* YSc3Se6 in P2_1/m, Mn at the Sc position, under the most favorable growth conditions for the defect: ML-r²SCAN with HSE06 band edges (remark: further charges may be stable) formation energy at the VBM for charge state +2 0.4 eV
* Hf6VFe5 in Immm: ML-DFT (r2SCAN) optical reflectivity R at 650 nm 53 %